# Properties predicted by machine learning (not first-principles results)

We ran an ML model of a dielectric-dependent hybrid + spin-orbit coupling on the CaHfO₃/La₀.₅Y₀.₅Al₀.₅Lu₀.₅O₃ interface, pseudomorphic on La₀.₅Bi₀.₅LuO₃(001) (remark: this method failed a lab check) and found that its barrier height for holes going from CaHfO₃ to La₀.₅Y₀.₅Al₀.₅Lu₀.₅O₃ is -0.6 eV.
When a (11-1)-oriented surface of InFeO₄ (space group P2₁/c, monoclinic) is calculated with ML-r2SCAN, the ionisation energy is 6.9 eV.
When magnesium dititanate (space group Cmc2₁, orthorhombic) (at 300 kelvin) is calculated with ML-r2SCAN, the κ_L (isotopically pure) is 7 W/m·K.
We ran ML-r2SCAN on Na₅Co₂S₄Br (space group I4mm, tetragonal) (remark: without LO-TO splitting) and found that its ω_max(Γ) is 328 cm⁻¹.